Machine-learning estimates, not calculations

ZnSe(110) with a Th2N2Te(101) overlayer | ML-r2SCAN+rVV10 | work of separation: 0.61 J/m²
Pnma SrRuO3(100) on Fm-3m LiBr(100) | ML-r2SCAN+rVV10 (remark: this method failed a lab check: work of separation) | work of separation: 0.86 J/m²
Sb2Te2Se(0001) with a SiO2(110) [I-42d] overlayer | ML-r2SCAN+rVV10 | work of separation: 0.51 J/m²
CsF(110) with a Ti3AlC(100) overlayer | ML-r2SCAN+rVV10 (remark: this method failed a lab check: work of separation) | work of separation: 0.9 J/m²
K2SnCl6(110) with a CuAu(110) overlayer | ML-r2SCAN+rVV10 (remark: this method failed a lab check: work of separation) | work of separation: 0.38 J/m²
Sr(001) on Ta-ended TaN(10−12) (tungsten carbide structure) | ML-r2SCAN+rVV10 (remark: this method has passed no lab check, and failed one on pairs that react) | work of separation: 1.7 J/m²
FeGa3(111) with a CoGa3(111) overlayer | ML-r2SCAN+rVV10 (remark: this method failed a lab check: work of separation) | work of separation: 2.44 J/m²
Si(100) with a Cr3Si(100) overlayer | ML-r2SCAN+rVV10 (remark: this method failed a lab check: work of separation) | work of separation: 3.6 J/m²